Output of a DFT surrogate for materials that may not exist (not calculations):

Within ML-r2SCAN, lanthanum scandate (LaScO₃) (No. 161) is found to have a static dielectric constant of 34.4.